Estimates, from a fitted model

props['Ti₂Ga₈Re₃']['ML-estimated θ_D'] = '399 K'
The ML-estimated band gap E_g of Li0.14Na0.86NbO3 (room temperature) is 3.4 eV.
The ML-estimated volume per atom of TlAs₃F₁₈ is generally given as 13.70 Å³.
Take the ML-estimated Debye temperature of Sm₆Co₁₉Ge₁₄ to be 430 K.